Estimated by a model fitted to DFT

LaBi(100)/Ge(110) | ML-r2SCAN+rVV10 (remark: this method failed a lab check: work of separation) | W<sub>sep</sub> 1.2 J m⁻²
YPt<sub>3</sub>(110)/La<sub>2</sub>O<sub>2</sub>Te(101) | ML-r2SCAN+rVV10 (remark: this method failed a lab check: work of separation) | W<sub>sep</sub> 1.48 J m⁻²
P6422 TaSi2(10-11) on Pnma Sr2Si(100) | ML-r2SCAN+rVV10 (remark: this method failed a lab check: work of separation) | W<sub>sep</sub> 1.59 J m⁻²
RbH(100)/CaTiO<sub>3</sub>(010) | ML-r2SCAN+rVV10 | W<sub>sep</sub> 0.73 J m⁻²
Fd-3m ZnRh2O4(111) on F-43m AlP(110) | ML-r2SCAN+rVV10 | W<sub>sep</sub> 2.07 J m⁻²
CuAu(101)/FeCo(110) | ML-r2SCAN+rVV10 | W<sub>sep</sub> 3.2 J m⁻²
MgAg(100)/TiSe(10-10) | ML-r2SCAN+rVV10 | W<sub>sep</sub> 1.04 J m⁻²
Mo(110)/La<sub>2</sub>O<sub>2</sub>S(01-11) | ML-r2SCAN+rVV10 (remark: this method failed a lab check: work of separation) | W<sub>sep</sub> 1.43 J m⁻²
TiSi<sub>2</sub>(010) (Fddd)/LaCuOSe(101) | ML-r2SCAN+rVV10 (remark: this method failed a lab check: work of separation) | W<sub>sep</sub> 1.49 J m⁻²
CaS(100)/perovskite CaSnO<sub>3</sub>(100) | ML-r2SCAN+rVV10 | W<sub>sep</sub> 0.95 J m⁻²
TiSi<sub>2</sub>(001) (Cmcm)/Si(100) | ML-r2SCAN+rVV10 (remark: this method failed a lab check: work of separation) | W<sub>sep</sub> 1.85 J m⁻²
NiAl(110)/Ti<sub>2</sub>N(110) | ML-r2SCAN+rVV10 | W<sub>sep</sub> 3.41 J m⁻²
K<sub>3</sub>AuO(110)/GdTaO<sub>4</sub>(001) | ML-r2SCAN+rVV10 | W<sub>sep</sub> 0.5 J m⁻²
NiMnSb(111)/TaGe<sub>2</sub>(10-11) | ML-r2SCAN+rVV10 | W<sub>sep</sub> 2.95 J m⁻²
Pm-3m LaZn(110) on Pnma Sb2S3(101) | ML-r2SCAN+rVV10 (remark: this method failed a lab check: work of separation) | W<sub>sep</sub> 2.08 J m⁻²
PdGa(100)/PdTe<sub>2</sub>(0001) | ML-r2SCAN+rVV10 | W<sub>sep</sub> 1.24 J m⁻²